ML estimates for real and hypothetical materials (not simulated directly):

- amorphous Fe48Co47Al5: ML-DFT (r2SCAN) (remark: a learned potential made the glass) formation energy 0.0 eV per atom
- ($\bar{1}$11)-oriented Au$_{3}$Al(BrO$_{2}$)$_{4}$(BrO$_{3}$)$_{16}$ surface (No. 2): ML-r2SCAN+rVV10 γ$_{surf}$ 0.3 J/m²